formula & space group & functional & remark & result \\
\hline
InGaSn2O5 & Cmc2_1, orthorhombic & ML-r²SCAN + SOC & - & r2SCAN gap with the coupling 1.69 eV \\
Ti5VRh6 & Immm & ML-r2SCAN & - & interband ε2 (0.75 eV) 45.9 \\
CaRhSi2 & Pnma, orthorhombic & ML-r2SCAN & - & interband ε2 (5 eV) 7.97 \\
RbCo(TaO4)2 & P-1, triclinic & ML-r²SCAN+U & - & distance to the next conduction band of its spin 0.25 eV \\
Ag8Au2Sn & C2/m, monoclinic & ML-r2SCAN & - & resistivity times mean free path along worst axis 14.2 ×10⁻¹⁶ Ω m² \\
CoAsS(010) with a Ti(0001) overlayer & - & ML-r²SCAN+rVV10 with HSE06 band edges & this method failed a lab check & hole barrier 1.12 eV \\
ZnS0.9375Te0.0625–Al0.875Ga0.125As0.8125P0.1875 heterointerface on Ge(110) & - & ML-HSE06 + SOC & - & estimated second layer's gap 2.00 eV \\
TaFe3Ga2 & P4/mmm, tetragonal & ML-r2SCAN & - & elastic constant (C12) 107 GPa \\
Si2MnWO6 & P2_1/c, monoclinic & ML-r²SCAN+U & - & largest atomic moment 4.2 μB \\
MgCo2Al9 & Cm, monoclinic & ML-r2SCAN & - & permittivity at 633 nm (ε2) 32.4 \\
Cu6NiH12 & R-3, rhombohedral & ML-r²SCAN+U+rVV10 & - & elastic constant (C12) 65 GPa \\
Ta12RhGe3 & R-3c, rhombohedral & ML-r2SCAN & - & sunlight absorbed by an opaque piece 38.8 % \\